# Output of a DFT surrogate for real and hypothetical materials

Formula & Space group & Case & Method & Remark & Result \\
\hline
amorphous (TiO$_2$)$_{0.718}$(Nb$_2$O$_5$)$_{0.094}$(Ta$_2$O$_5$)$_{0.082}$(ZrO$_2$)$_{0.106}$ & - & - & ML-r2SCAN with HSE06's shift & a learned potential made the glass; this method failed a lab check & estimated optical band gap E$_g$ from the Tauc plot 4.11 eV \\
ZrAuIn & F-43m & $\mathrm{H_{i}}$, in the growth that favours it most & ML-r2SCAN with HSE06 band edges & further charges may be stable & midgap formation energy 1.11 eV \\
amorphous SiO2/HfO2 with an oxide layer of 75% Na and 25% Y & - & - & ML-DFT-r2SCAN & a learned potential made the glass; this method failed a lab check; the HfO2 is largely crystalline & ΔVt -1.359 V \\
monolayer PtSe2 on ZrSiTe & - & - & ML-r2SCAN+rVV10 with HSE06 band edges & this method failed a lab check & Φ$_{Bn}$ 0.95 eV \\
IrB$_6$(111) & Pm-3m & - & ML-DFT-r2SCAN & - & WF 5.13 eV \\
K3Nb2Se4 & R-3m & (0001) surface & ML-r2SCAN+rVV10 & - & E$_{surf}$ 0.33 J m-2 \\
Eu$_5$Al$_7$Pt$_2$ & P2/m & - & ML-r2SCAN+rVV10, quasi-harmonic to first order & - & r²SCAN orientation-averaged coefficient of linear thermal expansion at 300 K 12.5 ×10⁻⁶ K⁻¹ \\
junction between In$_{0.5}$Al$_{0.5}$As$_{0.625}$Sb$_{0.375}$ and In$_{0.5}$Ga$_{0.5}$As$_{0.625}$Sb$_{0.375}$, strained to GaAs (001) & - & - & ML-HSE06 with spin–orbit coupling & this method failed a lab check & CBM of In$_{0.5}$Ga$_{0.5}$As$_{0.625}$Sb$_{0.375}$ relative to In$_{0.5}$Al$_{0.5}$As$_{0.625}$Sb$_{0.375}$ -0.27 eV \\
Zn8SiB3Pd12 & P1 & - & ML-DFT-r2SCAN & - & plasma energy ħω_p 3.74 eV \\
Pr$_2$O$_2$S(0001)/CaH$_2$(001) interface & - & - & ML-r2SCAN+rVV10 with HSE06 band edges & 4f levels left out & VBM of Pr$_2$O$_2$S relative to CaH$_2$ -0.24 eV \\
junction between AlSb and In$_{0.5625}$Al$_{0.3125}$Ga$_{0.125}$As$_{0.8125}$Sb$_{0.1875}$, strained to GaSb (001) & - & - & ML-HSE06 with spin–orbit coupling & this method failed a lab check & VBM of AlSb relative to In$_{0.5625}$Al$_{0.3125}$Ga$_{0.125}$As$_{0.8125}$Sb$_{0.1875}$ 0.10 eV \\
Zr$_{10}$Sc$_6$Ti$_5$O$_{39}$ & I-4m2 & - & ML-DFT-r2SCAN & - & K$_0$ 199 GPa \\
Mg$_3$In$_2$Se$_6$ & R3 & - & ML-DFT-HSE06 & - & optical permittivity ε$_{opt}$ 5.15 \\
Sc2Li3 & I4/mmm & - & ML-DFT-r2SCAN & - & ΔH$_f$ 0.06 eV atom⁻¹ \\
amorphous Si$_{0.74}$B$_{0.26}$O$_{1.733}$N$_{0.091}$ & - & - & ML-r2SCAN+rVV10 & a learned potential made the glass & formation energy -2.75 eV atom⁻¹ \\
KCo4Sb12 & Im-3 & - & ML-DFT-r2SCAN & - & plasma energy ħω_p 1.88 eV \\